Values estimated by a neural network (not simulated directly):

ML-DFT-HSE06 gives the (110) surface of TiPoO4 in F-43m, #216 (from the bulk band edges) an ionization energy of 8.04 eV.
ML-DFT-HSE06 gives the (111) surface of Be4ZrN4 in C2/c, #15 (from the bulk band edges) an ionization energy of 5.11 eV.
ML-DFT-HSE06 gives the (101) surface of CaMgSi in Pnma (from the bulk band edges) an ionization energy of 2.89 eV.
ML-r2SCAN+rVV10 gives the (102) surface of calcium sulphite in Pnma, #62 (from the bulk band edges) an ionization energy of 6.34 eV.
ML-DFT-HSE06 gives the (10-2) surface of KC3ON4H in C2/m (from the bulk band edges) an ionization energy of 6.76 eV.
ML-DFT-r2SCAN gives the (001) surface of TiN2O6 in P2_1, #4 (from the bulk band edges) an ionization energy of 8.13 eV.
ML-r2SCAN+rVV10 gives the (100) surface of Zn2Ge2SbAs3 in C2, #5 (from the bulk band edges) an ionization energy of 4.85 eV.
ML-DFT-r2SCAN gives the (001) surface of K4GeO4 in P-1 (from the bulk band edges) an ionization energy of 3.15 eV.
ML-r2SCAN+U+rVV10 predicts that the (10-11) surface of Tl3Mo2Cl9 in P6_3/mmc, #194 (from the bulk band edges) has an ionization energy of 6.54 eV.
ML-DFT-HSE06 predicts that the (11-1) surface of UGa2O6 in C2/m, #12 (from the bulk band edges) has an ionization energy of 8.48 eV.
ML-DFT-r2SCAN gives the (100) surface of Zn2GaO2N in Cmc21 (from the bulk band edges) an ionization energy of 5.86 eV.
ML-DFT-HSE06 predicts that the (231) surface of BeB2C2 in Pmmn (from the bulk band edges) has an ionization energy of 5.36 eV.
ML-r2SCAN+rVV10 predicts that the (001) surface of Ge17Se2 in P2_1/m, #11 (from the bulk band edges) has an ionization energy of 4.59 eV.
ML-r2SCAN+rVV10 gives the (210) surface of VIrSn in F-43m (from the bulk band edges) an ionization energy of 4.69 eV.
ML-r2SCAN+rVV10 predicts that the (101) surface of KBaSb in Pnma (from the bulk band edges) has an ionization energy of 2.79 eV.
ML-r2SCAN+U predicts that the (211) surface of mullite-type BiMn2O5 (from the bulk band edges) has an ionization energy of 5.92 eV.
ML-r2SCAN+rVV10 gives the (0001) surface of NaTbS2 in R-3m, #166 (from the bulk band edges) (remark: 4f levels left out) an ionization energy of 3.54 eV.
ML-DFT-r2SCAN predicts that the (110) surface of Sr2Zr3O8 in C2/m, #12 (from the bulk band edges) has an ionization energy of 6.03 eV.
ML-DFT-HSE06 gives the (001) surface of Ta2SbS10 in P2_12_12, #18 (from the bulk band edges) an ionization energy of 5.81 eV.
ML-r2SCAN+U+rVV10 predicts that the (100) surface of Cs3TiF6 in C2/c (from the bulk band edges) has an ionization energy of 2.51 eV.
ML-DFT-HSE06 predicts that the (100) surface of AlF3 in Pm-3m (from the bulk band edges) has an ionization energy of 12.06 eV.
ML-DFT-HSE06 predicts that the (110) surface of ditantalum pentoxide in I4/mmm, #139 (from the bulk band edges) has an ionization energy of 7.34 eV.
ML-DFT-HSE06 gives the (010) surface of RbNaV2O6 in C2/c, #15 (from the bulk band edges) an ionization energy of 7.81 eV.
ML-DFT-HSE06 gives the (100) surface of NiTe2S5 in C2/c (from the bulk band edges) an ionization energy of 5.54 eV.
ML-DFT-r2SCAN gives the (100) surface of CoAs2 in P21/c (from the bulk band edges) an ionization energy of 5.07 eV.
ML-r2SCAN+U predicts that the (101) surface of Li2Hf2AgMo4O15 in P2/m (from the bulk band edges) has an ionization energy of 5.84 eV.
ML-DFT-HSE06 gives the (110) surface of BiTcTe in P2_13, #198 (from the bulk band edges) an ionization energy of 4.80 eV.
ML-DFT-r2SCAN gives the (201) surface of Ca9Sn3O in P4/mmm, #123 (from the bulk band edges) an ionization energy of 2.98 eV.
ML-DFT-HSE06 predicts that the (10-14) surface of LiZnPO4 in R3 (from the bulk band edges) has an ionization energy of 8.56 eV.
ML-r2SCAN+rVV10 predicts that the (010) surface of SrAg2GeSe4 in I222 (from the bulk band edges) has an ionization energy of 4.67 eV.
ML-DFT-HSE06 predicts that the (001) surface of GdIrO3 in Pnma, #62 (from the bulk band edges) has an ionization energy of 5.26 eV.
ML-DFT-HSE06 gives the (0001) surface of AuInHfO5 in P-3m1, #164 (from the bulk band edges) an ionization energy of 8.01 eV.